Machine-learning estimates, not calculations

| Crystal | Theory | Remark | Work of separation [J/m^2] |
|---|---|---|---|
| tetragonal AlInAs2(112) [zincblende (110)] with a tetragonal BaHfN2(001) overlayer | ML-estimated r²SCAN+rVV10 | - | 0.6 |
| cubic NbC(100) with an orthorhombic NiSi(011) overlayer | ML-estimated r²SCAN+rVV10 | - | 2.22 |
| tetragonal KrF2(101) with a tetragonal V3B2(100) overlayer | ML-estimated r²SCAN+rVV10 | this method failed a lab check: work of separation | 6.02 |
| hexagonal AuSn(0001) with a Cu3Au-type VIr3(110) overlayer | ML-estimated r²SCAN+rVV10 | - | 3.53 |
| cubic Mg2Ge(110) with a cubic GaP(110) overlayer | ML-estimated r²SCAN+rVV10 | - | 1.1 |
| cubic YZn(100) with a hexagonal LaCu2(0001) overlayer | ML-estimated r²SCAN+rVV10 | - | 3.09 |
| I4/mcm Hf2Si(211) on Pm-3m TbHg(110) | ML-estimated r²SCAN+rVV10 | - | 2.62 |
| Ba(110) on top of MoN(10−10) | ML-estimated r²SCAN+rVV10 | this method has passed no lab check, and failed one on pairs that react | 1.86 |
| K2NiF4-type Ba2ZrS4(001) with a monoclinic BiVO4(010) overlayer | ML-estimated r²SCAN+rVV10 | - | 0.94 |
| tetragonal NbAs(001) with a cubic LaTe(100) overlayer | ML-estimated r²SCAN+rVV10 | - | 2.1 |
| tetragonal NbTe4(110) with a tetragonal Ta2B(101) overlayer | ML-estimated r²SCAN+rVV10 | - | 2.59 |
| face-centered cubic Pd(110) with a cubic NbC(100) overlayer | ML-estimated r²SCAN+rVV10 | - | 2.97 |
| tetragonal Sn(100) with an AlB2-type ThNi2(10-10) overlayer | ML-estimated r²SCAN+rVV10 | - | 2.97 |
| rhombohedral KLaO2(10-14) with a cubic HfPdSn(110) overlayer | ML-estimated r²SCAN+rVV10 | - | 1.26 |
| Fm-3m InTe(100) on C2/m CuAl(001) | ML-estimated r²SCAN+rVV10 | - | 1.31 |
| Cmc21 HfGeTe4(010) on Fm-3m K2SiF6(110) | ML-estimated r²SCAN+rVV10 | - | 0.16 |
| B32 LiGa(111) with a cubic LuRh2(100) overlayer | ML-estimated r²SCAN+rVV10 | - | 2.65 |
| cubic PtAl(111) with a trigonal TiTe2(0001) overlayer | ML-estimated r²SCAN+rVV10 | - | 1.1 |
| Cr(110) on top of MgTiO3(10−14) | ML-estimated r²SCAN+rVV10 | this method failed a lab check: a work of adhesion's change between two substrates | 1.84 |
| P63/mmc Nb4AlC3(0001) on P63/mmc Dy(0001) | ML-estimated r²SCAN+rVV10 | - | 3.25 |
| cubic BeSe(100) with a rhombohedral Sb2Te3(0001) overlayer | ML-estimated r²SCAN+rVV10 | - | 0.32 |
| cubic FeSi(110) with a tetragonal CuGaTe2(103) overlayer | ML-estimated r²SCAN+rVV10 | - | 1.6 |
| P4/mbm V3B2(201) on P-6m2 NbN(10-10) | ML-estimated r²SCAN+rVV10 | - | 3.81 |
| P63/mmc Zr3Al3C5(0001) on P3121 GeO2(10-10) | ML-estimated r²SCAN+rVV10 | this method failed a lab check: work of separation | 3.71 |
| L12 ScRh3(110) with a hexagonal WC(10-10) overlayer | ML-estimated r²SCAN+rVV10 | - | 4.73 |
| P4/mmm CoPt(001) on I4/mmm Sr4P2O(001) | ML-estimated r²SCAN+rVV10 | this method failed a lab check: work of separation | 1.95 |
| Ca(111) on top of MoB(112) | ML-estimated r²SCAN+rVV10 | this method has passed no lab check, and failed one on pairs that react | 2.74 |
| orthorhombic LaFeO3(100) with a tetragonal InGaSb2(100) [zincblende (110)] overlayer | ML-estimated r²SCAN+rVV10 | - | 0.79 |
| Cmcm Nb2B3(010) on Pm-3n Mo3Si(110) | ML-estimated r²SCAN+rVV10 | - | 4.73 |
| P42/mnm RuO2(101) on P4/mbm Ta3B2(111) | ML-estimated r²SCAN+rVV10 | - | 4.63 |
| hexagonal Ru(10-10) with a cubic TaC(100) overlayer | ML-estimated r²SCAN+rVV10 | - | 3.53 |
| tetragonal TaAs(103) with a cubic LaZn(110) overlayer | ML-estimated r²SCAN+rVV10 | - | 2.16 |